Estimated by a model fitted to DFT

With ML-r²SCAN+rVV10, we obtain for Pa-3 RuS2(100) on Pm-3m KMgH3(100) an ideal work of separation of 0.88 J m⁻². With ML-r²SCAN+rVV10, we obtain for TiW (110) (Fd3̄m) [bcc (110)] grown on Si (110) (Fd3̄m) (remark: this method failed a lab check: work of separation) an ideal work of separation of 3.75 J m⁻². Calculations on Nb₃Al₂C (100) (P4₁32) grown on Mo₃Te₄ (101̄1) (R3̄) with ML-r²SCAN+rVV10 yield an ideal work of separation of 2.39 J m⁻². With ML-r²SCAN+rVV10, we obtain for FeSe₂ (001) (Pnnm) grown on Ca₂SnO₄ (010) (Pbam) an ideal work of separation of 1.27 J m⁻². Calculations on NaYS₂ (0001) (R3̄m) grown on YCuS₂ (001) (Pnma) with ML-r²SCAN+rVV10 yield an ideal work of separation of 0.65 J m⁻². With ML-r²SCAN+rVV10, we obtain for Cr₃C (011) (Pnma) grown on ZnS (100) (F4̄3m) (remark: this method failed a lab check: work of separation) an ideal work of separation of 2.33 J m⁻². Calculations on Pm-3n Nb3Te(110) on Fm-3m Pd(111) with ML-r²SCAN+rVV10 yield an ideal work of separation of 5.24 J m⁻². With ML-r²SCAN+rVV10, we obtain for Pd₄S (110) (P4̄2₁c) grown on Cu₂WS₄ (001) (I4̄2m) (remark: this method failed a lab check: work of separation) an ideal work of separation of 1.41 J m⁻². Calculations on LaPb₃ (110) (Pm3̄m) grown on Zr₂InN (0001) (P6₃/mmc) with ML-r²SCAN+rVV10 yield an ideal work of separation of 2.48 J m⁻². With ML-r²SCAN+rVV10, we obtain for Pb (110) (Fm3̄m) grown on Ir₂P (100) (Fm3̄m) an ideal work of separation of 2.98 J m⁻². Calculations on Cu₂O (110) (Pn3̄m) grown on ZrS₃ (001) (P2₁/m) with ML-r²SCAN+rVV10 yield an ideal work of separation of 0.87 J m⁻². With ML-r²SCAN+rVV10, we obtain for BaTiO₃ (100) (P4mm) grown on LiBr (110) (Fm3̄m) an ideal work of separation of 0.43 J m⁻². With ML-r²SCAN+rVV10, we obtain for MoN (101̄0) (P6₃mc) grown on Ag₃PO₄ (110) (P4̄3n) (remark: this method failed a lab check: work of separation) an ideal work of separation of 1.84 J m⁻². Calculations on Fd-3m PrPt2(110) on P-4m2 AlInP2(001) [zincblende (100)] with ML-r²SCAN+rVV10 (remark: this method failed a lab check: work of separation) yield an ideal work of separation of 2.28 J m⁻². Calculations on ZrO₂ (100) (P4₂/nmc) grown on BaSb₂O₆ (101̄2) (P3̄1m) with ML-r²SCAN+rVV10 yield an ideal work of separation of 1.98 J m⁻². Calculations on F-43m ZnTe(110) on Pnma YF3(010) with ML-r²SCAN+rVV10 yield an ideal work of separation of 0.34 J m⁻².